{"formula": "Ba₆Ag₃Ge₂Mo₃O₂₂", "sg": "P2₁/c, #14", "xc": "ML-r2SCAN", "bulk modulus K [GPa]": 97}
{"formula": "Ce4Hf2Th3O18", "sg": "P212121", "xc": "ML-r2SCAN", "G [GPa]": 73}
{"formula": "Bi3ScTa12O36", "sg": "Pm", "xc": "ML-HSE06", "estimated Eg [eV]": 4.17}
{"formula": "amorphous Zr43Si32Sn25 oxide", "xc": "ML-r2SCAN+rVV10", "remark": "a learned potential made the glass", "energy of formation [eV/atom]": -2.91}
{"formula": "Au₃NiLa₂", "sg": "Pmm2, #25", "xc": "ML-r2SCAN", "E_form [eV/atom]": -0.72}
{"formula": "Nb2I5Br", "sg": "Pmmn", "case": "at 300 K", "xc": "ML-r2SCAN+rVV10", "isotopically pure lattice thermal conductivity [W m-1 K-1]": 1.56}
{"formula": "Rh₃Si deposited on a-HfSiO₄", "xc": "ML-r2SCAN", "remark": "a learned potential made the glass", "unrelaxed work of separation [J m-2]": 0.86}
{"formula": "Ag₃Ga₂InTe₂S₃O", "sg": "Cc, #9", "xc": "ML-HSE06", "estimated Eg [eV]": 1.32}
{"formula": "RhMn₅As₃", "sg": "Amm2, #38", "xc": "ML-r2SCAN", "E_form [eV/atom]": -0.41}
{"formula": "Sn₂MgSe₅", "sg": "P2/c, #13", "xc": "ML-r2SCAN+rVV10", "remark": "without LO-TO splitting", "maximum zone-center phonon frequency (no LO-TO splitting) [1/cm]": 281}
{"formula": "amorphous hafnium aluminum scandium oxide (Al/(Hf+Al+Sc) = 0.43, Sc/(Hf+Al+Sc) = 0.12)", "xc": "ML-r2SCAN+rVV10", "remark": "a learned potential made the glass", "energy of formation [eV/atom]": -3.54}
{"formula": "silicon phosphide", "sg": "C2/m, #12", "case": "sulfur-on-phosphorus substitution (SP)", "xc": "ML-r2SCAN+rVV10 with HSE06 band edges", "remark": "further charges may be stable", "acceptor ionization energy (0/-) [eV]": 1.47}